Values estimated by a neural network for possibly hypothetical materials.

ML-hybrid DFT (HSE06) run on Ra2CrGe2O7 (P-421m), (110) surface, from the bulk band edges finished: ionization potential = 4.34 eV
ML-DFT (r2SCAN) run on BaC2 (C2/m), (001) surface, from the bulk band edges finished: ionization potential = 4.61 eV
ML-r2SCAN+rVV10 run on tetragonal Mg₂GeTe₄ (I4̄), (103) slab, from the bulk band edges finished: ionization potential = 5.69 eV
ML-DFT (r2SCAN) run on orthorhombic Al₂SiO₅ (Imm2), (101) slab, from the bulk band edges finished: ionization potential = 7.97 eV
ML-DFT (r2SCAN) run on monoclinic GdNb₃O₉ (P2₁/m), (102̄) slab, from the bulk band edges finished: ionization potential = 7.80 eV
ML-hybrid DFT (HSE06) run on orthorhombic Na₂Cd₂Si₂O₇ (Ama2), (100) slab, from the bulk band edges finished: ionization potential = 6.55 eV
ML-DFT (r2SCAN) run on tetragonal CaLa₂Al₂O₇ (I4/mmm), (001) slab, from the bulk band edges finished: ionization potential = 4.40 eV
ML-DFT (r2SCAN) run on monoclinic Ba₂Y₂O₅ (C2/m), (100) slab, from the bulk band edges finished: ionization potential = 3.31 eV
ML-hybrid DFT (HSE06) run on cubic MgS₂ (Pa3̄), (210) slab, from the bulk band edges finished: ionization potential = 6.48 eV
ML-DFT (r2SCAN) run on triclinic ZrNi(SO₄)₂ (P1̄), (102̄) slab, from the bulk band edges finished: ionization potential = 7.34 eV
ML-hybrid DFT (HSE06) run on monoclinic LaWO₄ (C2/c), (111̄) slab, from the bulk band edges finished: ionization potential = 4.44 eV
ML-DFT (r2SCAN) run on AgCoTe2 (I-42d), (111) surface, from the bulk band edges finished: ionization potential = 5.15 eV
ML-hybrid DFT (HSE06) run on triclinic LiCoMoPO₇ (P1), (001) slab, from the bulk band edges finished: ionization potential = 7.61 eV
ML-r2SCAN+rVV10 run on orthorhombic ordered Mg₀.₅Hg₀.₅Te (Amm2), (010) slab, from the bulk band edges finished: ionization potential = 5.51 eV
ML-DFT (r2SCAN) run on tetragonal YKTiO₄ (P4/nmm), (102) slab, from the bulk band edges finished: ionization potential = 5.38 eV
ML-DFT (r2SCAN) run on RbBa3SbO6 (R-3c), (11-20) surface, from the bulk band edges finished: ionization potential = 3.46 eV
ML-hybrid DFT (HSE06) run on tetragonal Li₂CuAs₂O₇ (P4̄2₁m), (111) slab, from the bulk band edges finished: ionization potential = 8.14 eV
ML-hybrid DFT (HSE06) run on monoclinic potassium ytterbium tungstate (P2₁/m), (001) slab, from the bulk band edges finished: ionization potential = 8.12 eV
ML-DFT (r2SCAN) run on monoclinic CdBiVO₅ (C2/m), (201̄) slab, from the bulk band edges finished: ionization potential = 6.27 eV
ML-hybrid DFT (HSE06) run on rhombohedral BaGe₂O₄ (R3̄), (101̄0) slab, from the bulk band edges finished: ionization potential = 5.57 eV
ML-hybrid DFT (HSE06) run on trigonal Mg₁₇CoO₁₈ (P3̄m1), (101̄2) slab, from the bulk band edges finished: ionization potential = 5.10 eV
ML-DFT (r2SCAN) run on Li3NbS4 (P-43m), (100) surface, from the bulk band edges finished: ionization potential = 5.43 eV
ML-r2SCAN+U run on monoclinic AgCrH₄ (P2₁/c), (101̄) slab, from the bulk band edges finished: ionization potential = 5.29 eV
ML-DFT (r2SCAN) run on orthorhombic Cd₂Fe₃O₃Se₂ (Pbam), (110) slab, from the bulk band edges finished: ionization potential = 4.55 eV